Calculated results with some random noise added

Task: estimate the approximate HSE result for N on O's site next to S on O's site in α-quartz SiO2 in P3221.
Answer: transition level ε(-/0) measured down from the CBM 4.17 eV

Q: What does approximate HSE give for O vacancy in alpha-Al2O3 in R-3c?
A: The transition level ε(2-/0) measured from the VBM is 7.64 eV.

Task: estimate the approximate HSE result for the Lu–W complex (Lu_Hf–W_Hf) in baddeleyite-type hafnium oxide.
Answer: binding energy of the complex for Lu_Hf^- + W_Hf^+ -> (Lu_Hf–W_Hf)^0 (positive = bound) 0.21 eV

Q: What does approximate HSE give for the Hf–O complex (Hf_Al–O_N) in aluminum nitride (AlN)?
A: The transition level ε(-/0) measured from the VBM is 4.84 eV.

Task: estimate the approximate r²SCAN result for Ge hopping between interstitial positions in rhombohedral lanthanum aluminate (neutral) (remark: r2SCAN's barrier changed by -0.39 eV from the smaller supercell to the larger, so it may not be converged in the cell's size).
Answer: ΔEm for 3D migration 1.51 eV

Task: estimate the approximate HSE result for the F–Mg complex (F_O–Mg_Ga) in β-gallium oxide in No. 12.
Answer: binding energy of the complex for Fermi energy at mid-gap (positive = bound) 0.62 eV

Q: What does approximate HSE give for the S–vacancy complex (S_Si–V_Si) in silicon (Si)?
A: The binding energy of the complex for S_Si^0 + V_Si^- -> (S_Si–V_Si)^- (positive = bound) is 3 eV.

Task: estimate the approximate HSE result for the B–S complex (B_C–S_C) in 4H-silicon carbide in No. 186.
Answer: transition level ε(-/0) measured down from the CBM 0.28 eV